Values estimated by a neural network for possibly hypothetical materials (not simulated directly).

Within ML-r2SCAN+rVV10 with HSE06 band edges, 1L-WS2 contacted by Tl(10-10) (remark: this method failed a lab check) is found to have an electron barrier of 0.3 eV.

Within ML-r2SCAN, Zn6CuSnPd3Pt5 [R3m] is found to have a bulk modulus of 172 GPa.

Within ML-r2SCAN+rVV10, V2C(110) with a Sr(111) overlayer (remark: this method failed a lab check) is found to have a work of separation of 2.0 J/m².

a Ga3Be gate electrode on a-HfO2 was studied in ML-r2SCAN (remark: a learned potential made the glass), where its unrelaxed work of separation equals 1.6 J/m².

Within ML-r2SCAN, K3ZnP4 [R3] (at 300 K) is found to have an isotopically pure lattice thermal conductivity of 0.7 W/(m K).

a Na3LaAs2(12-33) slab [P-3m1] was studied in ML-r2SCAN, where its surface energy equals 0.5 J/m².

Within ML-r2SCAN, a Mn3Fe gate electrode on a-HfO2 (remark: a learned potential made the glass; this method failed a lab check) is found to have an effective work function of 4.1 eV.

The nickel–zinc anti-site defect pair in Sc12Zn3Ga9NiRh3 [Cm] (charge: 0) was studied in ML-r2SCAN, where its energy to exchange two nearby atoms equals 0.2 eV.